crystal & symmetry & theory & resistivity × MFP, worst axis [×10⁻¹⁶ Ω m²] \\
\hline
LaMg₂FeB & I4mm, tetragonal & ML-r²SCAN & 35.6 \\
CoRhAs & P4/nmm, tetragonal & ML-r²SCAN & 27.2 \\
Sc₂MnRh₂ & Immm, orthorhombic & ML-r²SCAN & 22.5 \\
HfCo₂Si₂ & I4/mmm, tetragonal & ML-r²SCAN & 16.8 \\
Ba₂Pt₆ZnSn & R3̄m, rhombohedral & ML-r²SCAN & 126 \\
TaMoOs₂ & I4/mmm, tetragonal & ML-r²SCAN & 9.9 \\
Ba₄Y₄Cu₄AgPt₃ & R3m, rhombohedral & ML-r²SCAN & 40.4 \\
La₂NdO₃ & P3̄m1, trigonal & ML-r²SCAN & 13.7 \\
Ca2Sb5 & Cmcm & ML-r²SCAN+rVV10 & 70 \\
ScNiIrSi₂ & I4̄m2, tetragonal & ML-r²SCAN & 18.5 \\
AuTi₆Bi₂ & P2/m, monoclinic & ML-r²SCAN+rVV10 & 68 \\
Ca2MgZn3Au2 & P4mm & ML-r²SCAN & 18.1 \\
Sc₃RhCo₈ & R3m, rhombohedral & ML-r²SCAN & 18.8 \\
FeGaC₂ & I4̄m2, tetragonal & ML-r²SCAN & 60 \\
PtSn₃ & I4/mmm, tetragonal & ML-r²SCAN & 16.9 \\
LaTaMn₁₁ & Imm2, orthorhombic & ML-r²SCAN & 73 \\